These calculated values have been blurred a little, so none is exact.

The approximate r²SCAN+rVV10 with HSE06 band edges result for the EF − Ev at the interface of Fm-3m TaN(100) on C2/m Zn2V2O7(021) (remark: this method failed a lab check: a barrier's change between two metals on one substrate) is about 3.28 eV.
Property: EF − Ev at the interface; system: an Yb/ZnSe(001) stack (remark: this method failed a lab check: a barrier's change between two contacts on one III–V crystal; this method failed a lab check: a barrier's change between two nitrides or other such compounds on Si or Ge); approximate r²SCAN with HSE06 band edges value: about 2.22 eV.
The EF − Ev at the interface for a HfH2/Si(111) stack (remark: this method failed its lab check), according to approximate r²SCAN with HSE06 band edges, is 1.4 eV.
The short answer is that the approximate r²SCAN with HSE06 band edges EF − Ev at the interface for a Sc5Si3/GaAs(001) stack (remark: this method failed its lab check) is 0.68 eV.
For the EF − Ev at the interface of a Ra(111)/Bi2Te2Se(0001) stack (remark: this method failed a lab check: a barrier's change between two metals on one substrate), approximate r²SCAN+rVV10 with HSE06 band edges yields 1.32 eV.
Next is a NbSi2/BP(001) stack (remark: this method failed a lab check: a barrier's change between two contacts on one III–V crystal; this method failed a lab check: a barrier's change between two nitrides or other such compounds on Si or Ge), where approximate r²SCAN with HSE06 band edges puts the EF − Ev at the interface at about 1.06 eV.
Within the approximate r²SCAN+rVV10 with HSE06 band edges approximation, the EF − Ev at the interface for a MnPd(110)/CuSbS2(001) stack (remark: this method failed a lab check: a barrier's change between two metals on one substrate) takes the value 1.44 eV.
The value we adopt for the approximate r²SCAN with HSE06 band edges EF − Ev at the interface of a Ti2Pd3/Si(001) stack (remark: this method failed its lab check) is 0.7 eV.
Note that the approximate r²SCAN+rVV10 with HSE06 band edges EF − Ev at the interface for a NiGe(001)/Sb2Te3(0001) stack (remark: this method failed a lab check: a barrier's change between two metals on one substrate) is 0.38 eV.
System: a-HfSiO4 with an AlCr metal gate (remark: a learned potential made the glass; doubtful); functional: approximate r²SCAN with HSE06 band edges; EF − Ev at the interface: about 5.0 eV.
